Estimates from a network trained on simulations for materials that may not exist (not first-principles results)

With ML-r2SCAN+rVV10, we obtain for CsRb3Na2As2 [P3m1] an effective mass of a hole (m*_h) of 3.3 m_0.